Crystal  Functional  Remark  Φm,eff [eV]
Cu3W on amorphous HfO2  ML-r2SCAN meta-GGA  a learned potential made the glass; this method failed a lab check  3.96
Os3Nb on amorphous HfO2 with 4.5 O/nm² between them  ML-r2SCAN meta-GGA  a learned potential made the glass; this method failed a lab check  4.57
Ba3Hf gate electrode on a-HfSiO4  ML-r2SCAN meta-GGA  a learned potential made the glass; this method failed a lab check  3.61
crystalline Nb3W on amorphous HfO2  ML-r2SCAN meta-GGA  a learned potential made the glass; this method failed a lab check  3.80
largely disordered MgHf gate electrode on a-ZrO2  ML-r2SCAN meta-GGA  a learned potential made the glass; this method failed a lab check  3.54
Ni3Cr gate electrode on a-ZrO2  ML-r2SCAN meta-GGA  a learned potential made the glass; this method failed a lab check  4.34
Lu3Pt gate electrode on a-Al2O3, with 4.5 interfacial O atoms per nm²  ML-r2SCAN meta-GGA  a learned potential made the glass; this method failed a lab check  3.30
Al3Ti gate electrode on a-HfO2, with 4.5 interfacial O atoms per nm²  ML-r2SCAN meta-GGA  a learned potential made the glass; this method failed a lab check  3.59
crystalline TiAlN2 gate electrode on a-HfSiO4  ML-r2SCAN meta-GGA  a learned potential made the glass; this method failed a lab check  3.70
InW gate electrode on a-Al2O3  ML-r2SCAN meta-GGA  a learned potential made the glass; this method failed a lab check  4.12
IrTi gate electrode on a-Al2O3, with 2 interfacial O atoms per nm²  ML-r2SCAN meta-GGA  a learned potential made the glass; this method failed a lab check  4.28
TlZn gate electrode on a-ZrO2  ML-r2SCAN meta-GGA  a learned potential made the glass; this method failed a lab check  3.88
W gate electrode on a-ZrO2, with 7 interfacial O atoms per nm²  ML-r2SCAN meta-GGA  a learned potential made the glass; this method failed a lab check  4.23
crystalline WAlC2 on amorphous HfO2 with 7 O/nm² between them  ML-r2SCAN meta-GGA  a learned potential made the glass; this method failed a lab check  4.12
MnSi gate electrode on a-Al2O3  ML-r2SCAN meta-GGA  a learned potential made the glass; this method failed a lab check  4.30
crystalline Hf3NbN4 gate electrode on a-Al2O3, with 7 interfacial O atoms per nm²  ML-r2SCAN meta-GGA  a learned potential made the glass; this method failed a lab check  4.90
Ni3Sb gate electrode on a-ZrO2, with 4.5 interfacial O atoms per nm²  ML-r2SCAN meta-GGA  a learned potential made the glass; this method failed a lab check  4.88
Ag3W gate electrode on a-Al2O3  ML-r2SCAN meta-GGA  a learned potential made the glass; this method failed a lab check  4.08
Fe3Mg gate electrode on a-ZrO2  ML-r2SCAN meta-GGA  a learned potential made the glass; this method failed a lab check  3.64
crystalline NiRh gate electrode on a-HfO2  ML-r2SCAN meta-GGA  a learned potential made the glass; this method failed a lab check  4.79
CoLu gate electrode on a-HfO2  ML-r2SCAN meta-GGA  a learned potential made the glass; this method failed a lab check  3.38
crystalline Hf3AlN4 on amorphous Al2O3  ML-r2SCAN meta-GGA  a learned potential made the glass; this method failed a lab check  4.51
crystalline Re3ScN4 gate electrode on a-Al2O3  ML-r2SCAN meta-GGA  a learned potential made the glass; this method failed a lab check  4.45
PtRu gate electrode on a-HfSiO4  ML-r2SCAN meta-GGA  a learned potential made the glass; this method failed a lab check  5.12
crystalline Mo3WN4 gate electrode on a-ZrO2  ML-r2SCAN meta-GGA  a learned potential made the glass; this method failed a lab check  3.99
Sc3Ir on amorphous ZrO2  ML-r2SCAN meta-GGA  a learned potential made the glass; this method failed a lab check  3.58
largely disordered AlPt gate electrode on a-SiO2  ML-r2SCAN meta-GGA  a learned potential made the glass; this method failed a lab check  4.13
crystalline IrNi gate electrode on a-ZrO2  ML-r2SCAN meta-GGA  a learned potential made the glass; this method failed a lab check  4.80
crystalline Pd3Ir gate electrode on a-Al2O3  ML-r2SCAN meta-GGA  a learned potential made the glass; this method failed a lab check  5.26
Ca3Ta gate electrode on a-Al2O3, with 7 interfacial O atoms per nm²  ML-r2SCAN meta-GGA  a learned potential made the glass; this method failed a lab check  3.15
Rh3Si on amorphous ZrO2  ML-r2SCAN meta-GGA  a learned potential made the glass; this method failed a lab check  4.57
crystalline Ta3AlN4 gate electrode on a-ZrO2  ML-r2SCAN meta-GGA  a learned potential made the glass; this method failed a lab check  3.93